Output of a DFT surrogate for materials that may not exist (not calculations).

When MnSc4O7 (space group Pmn21) is calculated with ML-r²SCAN+U, the lead of parallel spins over the best other order is -10 meV per magnetic atom.
We ran ML-r²SCAN on Sr2Pd4GaSn3 (space group P-4m2) and found that its reflectance (550 nm) is 68.5 %.
We ran ML-r²SCAN shifted to the HSE06 gap on AuIn2GaO5 (space group P-3m1) and found that its onset of direct absorption at 1 per μm is 3.20 eV.
We ran ML-r²SCAN on Ti2RhGe2 (space group P4/mbm) and found that its interband ε2 (1 eV) is 27.1.
When AlTiIr2 (space group P4/mmm) is calculated with ML-r²SCAN, the volume is 14.2 Å³/atom.
We ran ML-r²SCAN on LaFe2SiPt (space group Cmcm) and found that its elastic constant (C11) is 182 GPa.
We ran ML-r²SCAN+rVV10 on La4Ir (space group I4/mmm) and found that its Young's modulus is 47.8 GPa.
We ran ML-r²SCAN+rVV10 on barium fluorobromide (space group Pnma) and found that its zero point energy is 25.4 meV/atom.